Learned estimates of DFT results (not simulated directly)

amorphous C0.62Si0.27Nb0.11 (ρ = 3.125 g/cm³) | ML-r2SCAN+rVV10 (remark: a learned potential made the glass) | formation energy relative to the pure elements: 0.36 eV/atom
amorphous Au68Si23Ni9 oxide | ML-r2SCAN+rVV10 (remark: a learned potential made the glass) | formation energy relative to the pure elements: -1.38 eV/atom
amorphous P0.47Hf0.43Ta0.1O2.28 | ML-r2SCAN+rVV10 (remark: a learned potential made the glass) | formation energy relative to the pure elements: -3.03 eV/atom
amorphous B0.44Co0.39Al0.17 | ML-DFT-r2SCAN (remark: a learned potential made the glass) | formation energy relative to the pure elements: -0.12 eV/atom